- Ba0.5Sr0.5ZrO3/Ba0.5Pb0.5Hf0.75Ge0.25O3 on PbHfO3(001): an ML model of a dielectric-dependent hybrid with spin–orbit coupling (remark: this method failed a lab check) electron barrier from the first layer into the second -0.27 eV
- B3 Li1 P6 Sr4 in Imm2, #44: ML-r2SCAN hole mass 0.54 m_e
- Ge1 O8 Te1 W1 in P$\bar{1}$, #2: ML-r2SCAN static permittivity 18.7
- Si$_{7}$Te$_{88}$Se$_{5}$ glass: ML-r2SCAN with HSE06's shift (remark: a learned potential made the glass; this method failed a lab check) estimated Tauc gap 0.57 eV
- junction between Hg$_{x}$Cd$_{1-x}$Te (x = 0.6875) and Hg$_{0.125}$Zn$_{0.375}$Cd$_{0.5}$Te grown on ZnTe(001): ML-HSE06 with spin–orbit coupling (remark: this method failed a lab check) electron barrier from the first layer into the second 0.84 eV
- As1 O9 Rb1 W2 in P2$_{1}$2$_{1}$2$_{1}$, #19, As vacancy (V$_{As}$): ML-r2SCAN with HSE06 band edges (remark: further charges may be stable) transition level above valence band (0/-1) 1.76 eV
- Y$_{4}$C$_{7}$ (yttrium carbide) in P2$_{1}$/c, #14, H interstitial (H$_{i}$): ML-HSE06 (remark: further charges may be stable) transition level above valence band (+1/0) 0.79 eV
- Ba$_{2}$CaWO$_{6}$ (barium calcium tungstate) in P2$_{1}$/c, #14, Ba on the Ca site (Ba$_{Ca}$), in the growth that favours it most: ML-r2SCAN with HSE06 band edges (remark: further charges may be stable) formation energy with Fermi level in mid gap 1.52 eV
- TaSn2TeS2O14 in Cm: ML-HSE06 estimated band gap 1.24 eV
- CuMgScSe$_{3}$ (copper magnesium scandium selenide) in Cmcm, #63: ML-HSE06 estimated band gap 1.50 eV
- PbTi3O8 in I-42d, (110) surface: ML-r2SCAN+rVV10 ionization energy 7.51 eV
- intermetallic Hf$_{3}$Cu$_{4}$Ga$_{4}$ in Immm, #71, interchange of one Ga atom and one Cu atom, charge: 0: ML-r2SCAN energy to exchange two nearby atoms 0.46 eV